Neural-network predictions for materials that may not exist (not simulated directly).

When Ir12In3Zn (space group #123) is calculated with ML-r2SCAN, the interband ε2 at 1.5 eV is 42.7.